Machine-learning estimates (not first-principles results):

| Crystal | Symmetry | Functional | Resistivity times mean free path [×10⁻¹⁶ Ω m²] |
|---|---|---|---|
| MgSi<sub>2</sub>Ni<sub>2</sub>Pt<sub>5</sub>C | No. 35 | ML-r2SCAN meta-GGA | 22.8 |
| ZnHf<sub>2</sub>N | No. 63 | ML-r2SCAN meta-GGA | 18.1 |
| NaZr5Co2NiSn4 | P-4m2 | ML-r2SCAN meta-GGA | 42.7 |
| NiSi | P6/mmm | ML-r2SCAN meta-GGA | 9.9 |
| Ir<sub>2</sub>Cd<sub>4</sub>Zn<sub>6</sub>Mg<sub>4</sub>Ac | No. 38 | ML-r2SCAN meta-GGA | 19.9 |
| Sn<sub>3</sub>AuCu<sub>4</sub>Y<sub>2</sub> | No. 115 | ML-r2SCAN meta-GGA | 15.3 |
| BeNbSi | No. 189 | ML-r2SCAN meta-GGA | 16.4 |
| Ba3Y2Mg2Rh | P-3m1 | ML-r2SCAN meta-GGA | 30.7 |
| Ta2PtS6 | C2/m | ML-r2SCAN+rVV10 | 80 |
| CuAsTe | No. 166 | ML-r2SCAN+rVV10 | 17.8 |
| Ir<sub>5</sub>Sc<sub>2</sub>Si<sub>3</sub> | No. 36 | ML-r2SCAN meta-GGA | 33.3 |
| PdNi<sub>3</sub>Mg<sub>2</sub> | No. 64 | ML-r2SCAN meta-GGA | 12.3 |
| Zn2Au3 | Cmce | ML-r2SCAN meta-GGA | 11.9 |
| Ir<sub>3</sub>La<sub>6</sub>P<sub>2</sub>Se | No. 12 | ML-r2SCAN+rVV10 | 32.6 |
| Ir<sub>5</sub>ZnCr<sub>6</sub> | No. 71 | ML-r2SCAN meta-GGA | 12.8 |
| ZnRh5O8 | F-43m | ML-r2SCAN meta-GGA | 46.3 |